* trigonal HgS (P3<sub>2</sub>21), Hg-site In: ML-r2SCAN+rVV10 with HSE06 band edges (remark: further charges may be stable) transition level above valence band (0/-1) 1.88 eV
* orthorhombic LaSmSiO<sub>5</sub> (P2<sub>1</sub>2<sub>1</sub>2<sub>1</sub>), O vacancy defect: ML-r2SCAN with HSE06 band edges (remark: further charges may be stable; 4f levels left out) transition level above valence band (0/-1) 5.77 eV
* tetragonal SiO<sub>2</sub> (I-42d), O-site C: ML-r2SCAN with HSE06 band edges (remark: further charges may be stable) transition level above valence band (0/-1) 5.49 eV
* CuAu-ordered CuAlS<sub>2</sub>, Al-site Zn: ML-HSE06 (remark: further charges may be stable) transition level above valence band (0/-1) 0.19 eV
* Ga4SnO7 (Pmn21), Ga on Sn's site: ML-HSE06 (remark: further charges may be stable) transition level above valence band (0/-1) 2.57 eV
* Ag7TaS6 (Pc), Ti on Ta's site: ML-DD-RSH-CAM (remark: further charges may be stable) transition level above valence band (0/-1) 0.15 eV
* rhombohedral CdGa<sub>4</sub>As<sub>4</sub>S (R3m), As-site C: ML-DD-RSH-CAM (remark: further charges may be stable) transition level above valence band (0/-1) 0.02 eV
* monoclinic CaCu(AsO<sub>4</sub>)F (C2/c), O-on-F antisite: ML-HSE06 (remark: further charges may be stable) transition level above valence band (0/-1) 2.10 eV